Surrogate-model predictions

Formula, Symmetry, Case, Method, Binding energy for all-neutral constituents [eV]
zinc-blende CdTe, F-43m, Ag on Cd's site next to Ge on Cd's site, ML-HSE06, 0.82